Every entry in this file is a machine-learned estimate of what the listed functional would return, not a calculated or measured result. Some random noise has been added.

Modelling the 1NN complex of interstitial Mo with substitutional Na on the Si site in HfSiO4 (I41/amd) with estimated HSE06, one finds that the defect binding energy (pair and separate parts all uncharged, positive means bound) is 9.2 eV.
Note on TiGe2 on Si(111) with the In-on-Si substitution at the interface (remark: an idealized interface): interface segregation energy (lowest-energy interface site minus semiconductor bulk site) with estimated r2SCAN is -1.1 eV.
The table lists the estimated r2SCAN work of separation (relaxed separated slabs minus the joined interface, per unit area, with the impurity on its preferred side) for the Au(001)/α-cristobalite-type SiO2(101) boundary decorated with 4.9e14 Al atoms per square centimetre (remark: not checked against measurements) as 0.14 J/m².
Within estimated r2SCAN, the interfacial work of separation (both surfaces relaxed, impurity retained by the one that binds it more strongly) for the Ba(110)/Sc2O3(110) (bixbyite structure) interface with Cl at 6.6 atoms per nm² (remark: not checked against measurements) comes to 0.9 J/m2.
Density functional theory with estimated HSE06 puts the neutral-pair binding energy for substitutional Se on the Te site in the first coordination shell of a single Sr atom replacing Zn in ZnTe (F-43m) at 0.5 eV.
[estimated r2SCAN] The relaxed film-substrate work of separation for Pd(111) on wurtzite-type ZnO(10-10) with N at 10.9 atoms per nm² between them (remark: not checked against measurements) is 0.0 J/m2.
Q: What is the estimated r2SCAN+rVV10 work of separation for a layer of V(110) on a substrate of Y2O3(110) (bixbyite structure) with 12.6 atoms of N per square nanometre sandwiched between them (remark: this method failed a lab check: a work of adhesion's change between two substrates)? A: 1.4 J/m².
Checked the estimated HSE06 neutral complex binding energy for Bi occupying one Ge site next to one Hf atom in place of a host Ge atom in SiGe, ordered as zinc blende (the real alloy is random) and got about 0.5 eV.
